Machine-learning estimates, not calculations

Task: estimate the surrogate hybrid DFT (HSE06) result for a H interstitial defect neighboring a Li interstitial defect (H_i–Li_i) in m-HfO2.
Answer: binding energy of the complex (neutral defects, positive if bound) 3.36 eV

Task: estimate the surrogate hybrid DFT (HSE06) result for a H interstitial defect neighboring a Ni interstitial defect (H_i–Ni_i) in diamond cubic Si [Fd-3m].
Answer: binding energy of the complex ((H_i–Ni_i)^• from H_i^• + Ni_i^×, positive if bound) 0.26 eV